Estimated by a model fitted to DFT

Within estimated r2SCAN+rVV10, the Li(110)–RhSi(110) interface (remark: this method has passed no lab check, and failed one on pairs that react) is found to have an interfacial work of separation of 2.43 J m⁻².